Paired Cr-on-V and V-on-Cr antisites in tetragonal VCr₃Si₈ [P4/mmm, no. 123] (charge: 0) was studied in ML-DFT-r2SCAN, where its antisite pair formation energy (nearby sites) equals 0.31 eV.